# Properties predicted by machine learning

With ML-r2SCAN+U, we obtain for CrGaC2F12 [C2] a magnon bandwidth W of 0.41 meV. Calculations on tetragonal Ga6VYO12 [P42/mnm] with ML-r2SCAN+U yield a magnon bandwidth W of 2.41 meV.